Properties predicted by machine learning for possibly hypothetical materials (not first-principles results):

- Rb4K2Mg2O5 (space group C2/m): ML-DFT (r2SCAN) mean electron mass 0.4 m_e
- Cu₃TiO₄(102̄) surface (space group P2₁/c), from the bulk band edges: ML-hybrid DFT (HSE06) ionization energy 5.9 eV
- SrPdCu₂(010) surface (space group Cmcm): ML-DFT (r2SCAN) work function 2.2 eV
- Dy₄Ni₂AgPd₄ (space group C2/m): ML-DFT (r2SCAN) shear modulus 35 GPa
- La2AgInS5 (space group Cmmm): ML-DFT (r2SCAN) hole mass 0.8 m_e
- Sr₂InGaO₅ (space group Cmc2₁): ML-DFT (r2SCAN) (remark: without LO-TO splitting) top optical phonon 658 cm-1
- Be20Co3Ir9 (space group Im-3m): ML-DFT (r2SCAN) estimated band gap 0.0 eV
- Zn4Cu16Si9Ni3 (space group Pm): ML-DFT (r2SCAN) bulk modulus 147 GPa
- Sr₂₄Mg₈Ta₁₅Cr₅Te₄ (space group I4̄): ML-r2SCAN+rVV10 shear modulus 18 GPa
- SSe (space group P1): ML-r2SCAN+rVV10 (remark: without LO-TO splitting) top optical phonon 433 cm-1
- Ti9V3In2Ge2Sb6C6 (space group P3m1): ML-DFT (r2SCAN) energy of formation -0.6 eV/atom
- MgGa₂GeO₆ (space group P1): ML-DFT (r2SCAN) static permittivity 12
- Ca₄Sb₂O (001) contacted by scandium monosulfide (100): ML-r2SCAN+rVV10 with HSE06 band edges (remark: this method failed a lab check) electron barrier 0.2 eV
- Bi₂ZnRhO₆ (space group P2₁/c), Rh_Zn–Zn_Rh double antisite, charge: 0: ML-DFT (r2SCAN) energy to exchange two nearby atoms 0.4 eV
- CsNbO₃ (space group P4̄2₁c): ML-DFT (r2SCAN) mean electron mass 1.5 m_e
- Na2LiScBr6 (space group R3): ML-hybrid DFT (HSE06) estimated band gap 4.6 eV
- PmBO₃(301) surface (space group Pnma): ML-DFT (r2SCAN) surface energy 1.0 J/m2
- Ba₂Rh₃IrO₁₂(011̄8) surface (space group R3m): ML-DFT (r2SCAN) surface energy 0.9 J/m2
- amorphous Si69H11O12N8 at 2.371 g/cm³: ML-r2SCAN+rVV10 (remark: a learned potential made the glass) formation energy -0.4 eV/atom
- KBi₂TaO₆ (space group R3̄m): ML-DFT (r2SCAN) mean electron mass 0.7 m_e
- MnSi₄N₄H₂₀Te₂ (space group P1̄): ML-r2SCAN+rVV10 shear modulus 5 GPa
- glassy (TiO₂)₀.₅(BaO)₀.₅: ML-r2SCAN+rVV10 (remark: a learned potential made the glass) density 4.7 g/cm³
- Au₂CuIn (space group I4̄m2): ML-DFT (r2SCAN) plasma frequency 8.2 eV
- amorphous Al52Mg35Ti7Si6 oxide: ML-DFT (r2SCAN) (remark: a learned potential made the glass) formation energy -3.0 eV/atom
- Cd₂Ga₆Fe₃CuSb₈Rh₄ (space group P1): ML-DFT (r2SCAN) bulk modulus 93 GPa
- hexagonal cadmium sulfide (0001)A grown on calcium oxide (100): ML-r2SCAN+rVV10 (remark: this method failed a lab check) work of separation 0.7 J/m²
- Sc4N3 (space group I4/mmm): ML-r2SCAN+rVV10 estimated band gap 0.0 eV
- Ag2HgSnTe3S (space group Cm), F on Te's site: ML-DD-RSH-CAM (remark: further charges may be stable) transition level above valence band (+1/0) 0.6 eV
- glassy (Al₂O₃)₀.₆₉₆(La₂O₃)₀.₂₆₅(SiO₂)₀.₀₃₉: an ML model of a learned potential density 4.0 g/cm³
- monolayer GaS on Ag(100): ML-r2SCAN+rVV10 with HSE06 band edges (remark: this method failed a lab check) electron barrier 0.5 eV
- Hf2CuGe4 (space group Cmcm), (041) surface: ML-DFT (r2SCAN) surface energy 1.5 J/m2
- KNdTe2 (space group R-3m): ML-r2SCAN+rVV10 (remark: without LO-TO splitting) top optical phonon 150 cm-1